Surrogate-model predictions

estimated r2SCAN+rVV10 predicts that Fm-3m Au(110) on P63/mmc Pm(0001) has an ideal work of separation (W_sep) of 3.26 J m-2.
estimated r2SCAN+rVV10 gives Nb2GaC(10-10) [P63/mmc] on TmIn3(100) [Pm-3m] an ideal work of separation (W_sep) of 1.97 J m-2.